Task: estimate the ML-r2SCAN+rVV10 result for a neutral Te vacancy in HfTa2TiPoTe (P4mm) (Te-rich).
Answer: ΔE$_{f}$ 3.35 eV

Q: What does ML-HSE06 give for K5Al3F14 (P4/mnc)?
A: The predicted band gap is 9.29 eV.

Task: estimate the ML-HSE06 result for the $\mathrm{Br_{Se}}$ defect in TlPt$_{2}$Se$_{3}$ (P$\bar{3}$m1) (remark: further charges may be stable).
Answer: donor level (1+/0) above E$_{v}$ 0.60 eV

Q: What does ML-r2SCAN give for the (100) face of CuAl$_{3}$P$_{2}$Te$_{2}$ (P$\bar{4}$m2)?
A: The surface energy per unit area is 0.67 J/m2.

Task: estimate the ML-r2SCAN+rVV10 with HSE06 band edges result for TiAl(101) deposited on LaScO$_{3}$(100).
Answer: n-type SBH 1.50 eV

Q: What does ML-r2SCAN+U give for the $\mathrm{V_{O}}^{0}$ defect in BaSrFeO$_{4}$ (Cmcm) (in the oxygen-rich limit)?
A: The ΔE$_{f}$ is 1.24 eV.

Task: estimate the ML-r2SCAN with HSE06 band edges result for the $\mathrm{Cl_{O}}$ defect in TiSn$_{3}$O$_{8}$ (Immm) (growth conditions giving the lowest defect formation energy) (remark: further charges may be stable).
Answer: midgap formation energy 1.39 eV

Q: What does ML-RPBE give for the (110) face of Sr$_{4}$TlSn$_{3}$ (Pmm2)?
A: The E$_{ads}$(H) from RPBE is -0.25 eV.

Task: estimate the ML-r2SCAN result for the $\mathrm{V_{O}}^{0}$ defect in ScSn$_{2}$O$_{6}$ (P2$_{1}$/c) (in the oxygen-rich limit).
Answer: ΔE$_{f}$ -0.03 eV

Task: estimate the ML-HSEsol result for Rb$_{2}$Ca$_{4}$SeI$_{8}$ (I4/m).
Answer: clamped-ion dielectric permittivity ε(∞) 3.39

Task: estimate the ML-HSE06 result for SrZnY(PO$_{4}$)$_{2}$ (P1).
Answer: predicted band gap 3.95 eV

Task: estimate the ML-LDA result for BaLaAlZrO6 (P21/m).
Answer: total (electronic + ionic) dielectric constant 30.7

Task: estimate the ML-HSE06 result for the $\mathrm{V_{Ce}}$ defect in Rb$_{2}$CeTeO$_{6}$ (Fm$\bar{3}$m) (remark: further charges may be stable).
Answer: donor level (1+/0) above E$_{v}$ 1.44 eV

Task: estimate the ML-HSE06 result for the (100) surface of NiIn2S4 (P4122) (from the bulk band edges).
Answer: IP 6.53 eV

Q: What does ML-r2SCAN+rVV10 with HSE06 band edges give for an YZn(100) contact on Na$_{2}$Se(111), lattice match 2 (remark: this method failed a lab check)?
A: The n-type SBH is 0.17 eV.

Task: estimate the ML-r2SCAN result for the (10$\bar{1}$) face of Cu$_{5}$Au$_{5}$In$_{2}$ (C2/m).
Answer: surface energy per unit area 1.00 J/m2

Q: What does ML-r2SCAN give for the (120) face of SrLaNb$_{2}$O$_{3}$N$_{3}$ (Pmc2$_{1}$)?
A: The IP is 4.73 eV.

Task: estimate the ML-r2SCAN+U result for KW$_{3}$F$_{9}$ (P$\bar{3}$1m) (remark: without LO-TO splitting).
Answer: maximum zone-center phonon frequency (no LO-TO splitting) 576 cm^-1

Q: What does ML-r2SCAN with HSE06 band edges give for the $\mathrm{Li_{Cd}}$ defect in CdSiAs$_{2}$ (cadmium silicon arsenide) (I$\bar{4}$2d) (remark: further charges may be stable)?
A: The acceptor level (0/1−) above E$_{v}$ is 0.00 eV.

Q: What does ML-r2SCAN give for CrPd$_{5}$Te (P4/mmm)?
A: The B$_{0}$ is 141 GPa.

Task: estimate the ML-HSE06 + SOC result for the junction between AlAsSb (Sb content 6.25%) and InAlP (In content 37.5%), pseudomorphic on GaAs(001) (remark: this method failed a lab check).
Answer: E$_{v}$(AlAs$_{0.9375}$Sb$_{0.0625}$) - E$_{v}$(In$_{0.375}$Al$_{0.625}$P) 0.43 eV

Task: estimate the ML-r2SCAN+U on a learned potential's paths result for vacancy-mediated Lu self-diffusion in LuPO$_{4}$ (lutetium phosphate) (C2/c) (ion charge: 3, path: the easiest).
Answer: migration energy barrier 3.18 eV

Task: estimate the ML-r2SCAN+rVV10 result for the (10$\bar{1}$3) face of Y$_{3}$Sb$_{2}$S (P$\bar{3}$m1).
Answer: surface energy per unit area 0.89 J/m2

Q: What does ML-r2SCAN+rVV10 give for amorphous Al58Y42 oxynitride with 12% N (remark: a learned potential made the glass)?
A: The density (d) is 4.08 g cm⁻³.

Q: What does ML-r2SCAN give for Hf$_{4}$Ta$_{8}$Sn$_{3}$Ru$_{15}$ (P$\bar{4}$3m)?
A: The heat of formation is -0.52 eV/atom.

Q: What does ML-HSE06 give for the (011) face of NbVO$_{5}$ (Pnma) (from the bulk band edges)?
A: The IP is 10.09 eV.

Q: What does an ML model of a learned potential give for 44.4Y$_{2}$O$_{3}$·26.5Ta$_{2}$O$_{5}$·29.1TeO$_{2}$ glass?
A: The mass per unit volume is 5.89 g cm⁻³.

Task: estimate the ML-r2SCAN result for Li$_{4}$SmTaO$_{6}$ (C2) (remark: 4f levels left out).
Answer: predicted band gap 4.69 eV

Task: estimate the ML-r2SCAN result for H dissolved in Cu at 750 K.
Answer: free energy change per solute atom on segregation from the bulk to grain boundaries -0.20 eV

Q: What does ML-r2SCAN with HSE06 band edges give for N on Se's site in Tc3Se4F (P-1) (in the growth that favours it most) (remark: further charges may be stable)?
A: The midgap formation energy is 2.12 eV.

Q: What does ML-r2SCAN+rVV10 with HSE06 band edges give for the $\mathrm{C_{Ta}}$ defect in Ag$_{3}$TaS$_{4}$ (P$\bar{4}$3m) (remark: further charges may be stable)?
A: The donor level (1+/0) above E$_{v}$ is 0.22 eV.

Q: What does ML-r2SCAN give for Zr$_{5}$V$_{3}$S (P4$_{2}$/mnm)?
A: The predicted band gap is 0.00 eV.